{"compound": "Na2SnSe2S(011) surface", "space_group": "P2_1/c", "system": "from the bulk band edges", "method": "ML-r²SCAN+rVV10", "ionization energy [eV]": 5.30}
{"compound": "CaNb2O3(VO4)2", "space_group": "C2/c", "system": "(010) surface, from the bulk band edges", "method": "ML-hybrid DFT (HSE06)", "ionization energy [eV]": 9.06}